Estimates for ideal, clean interfaces

Calculations on Pnma IrGe (001) on top of P6/mmm YSi$_{2}$ (10$\bar{1}$1) with ML-predicted r²SCAN+rVV10 yield a work per unit area to separate the interface into two free surfaces of 2.6 J m-2.

Calculations on Fm-3m YB12(111) on Cmc21 Ge2ON2(010) with ML-predicted r²SCAN+rVV10 (remark: this method failed a lab check: work of separation) yield a work per unit area to separate the interface into two free surfaces of 3.02 J m-2.

Calculations on Cmcm ScGe(111) on P-3m1 La2O2S(0001) with ML-predicted r²SCAN+rVV10 (remark: this method failed a lab check: work of separation) yield a work per unit area to separate the interface into two free surfaces of 1.01 J m-2.

With ML-predicted r²SCAN+rVV10, we obtain for Pnma Co$_{2}$Si (100) on top of Pm$\bar{3}$m K$_{3}$OI (110) (remark: this method failed a lab check: work of separation) a work per unit area to separate the interface into two free surfaces of 0.81 J m-2.

Calculations on I4/mcm W$_{2}$B (001) on top of P6$_{3}$/mmc Nb$_{2}$GaC (0001) with ML-predicted r²SCAN+rVV10 yield a work per unit area to separate the interface into two free surfaces of 5.94 J m-2.

With ML-predicted r²SCAN+rVV10, we obtain for P63/mmc AuSn(10-11) on C2/m NbAs2(20-1) a work per unit area to separate the interface into two free surfaces of 1.62 J m-2.

Calculations on Pm$\bar{3}$m HfRu (100) on top of Fm$\bar{3}$m SrO (100) with ML-predicted r²SCAN+rVV10 (remark: this method failed a lab check: work of separation) yield a work per unit area to separate the interface into two free surfaces of 1.3 J m-2.

Calculations on Fm$\bar{3}$m LaSe (100) on top of C2/m BaBiO$_{3}$ (111) with ML-predicted r²SCAN+rVV10 (remark: this method failed a lab check: work of separation) yield a work per unit area to separate the interface into two free surfaces of 3.25 J m-2.

With ML-predicted r²SCAN+rVV10, we obtain for Ni(111) on Al-ended AlB2(0001) (aluminium diboride structure) (remark: this method has passed no lab check, and failed one on pairs that react) a reversible work per unit area to separate the interface into two free surfaces of 4.76 J m-2.

Calculations on Cmc2$_{1}$ MoP$_{2}$ (010) on top of Cmce KO (110) with ML-predicted r²SCAN+rVV10 (remark: this method failed a lab check: work of separation) yield a work per unit area to separate the interface into two free surfaces of 0.9 J m-2.

Calculations on Fm-3m NaBr(110) on F-43m AgI(110) with ML-predicted r²SCAN+rVV10 yield a work per unit area to separate the interface into two free surfaces of 0.23 J m-2.

With ML-predicted r²SCAN+rVV10, we obtain for the AgMg (110)–NiSi (210) (MnP structure) interface (remark: this method has passed no lab check, and failed one on pairs that react) a reversible work per unit area to separate the interface into two free surfaces of 2.43 J m-2.